Task: estimate the ML-r2SCAN result for orthorhombic intermetallic YAu7Zn5(130) (space group Imm2).
Answer: work function φ 4.36 eV

Q: What does ML-r2SCAN give for tetragonal intermetallic CoRh(001) (space group P4/mmm)?
A: The work function φ is 4.53 eV.

Q: What does ML-r2SCAN give for hexagonal zinc arsenide ZnAs(20-21) (space group P63/mmc)?
A: The work function φ is 4.81 eV.

Q: What does ML-r2SCAN give for triclinic gold gallium telluride AuGaTe3(001) (space group P-1)?
A: The work function φ is 5.04 eV.

Q: What does ML-r2SCAN give for rhombohedral zirconium tungsten carbide ZrW3C4(01-12) (space group R-3m)?
A: The work function φ is 4.07 eV.

Q: What does ML-PBEsol give for the (112) surface of SrIn4 (space group I4/mmm)?
A: The work function φ is 3.84 eV.

Task: estimate the ML-r2SCAN result for monoclinic intermetallic Ca2PdAg6(22-1) (space group C2/m).
Answer: work function φ 3.62 eV

Q: What does ML-r2SCAN give for rhombohedral intermetallic Fe2Pd3Zn(0001) (space group R-3m)?
A: The work function φ is 4.41 eV.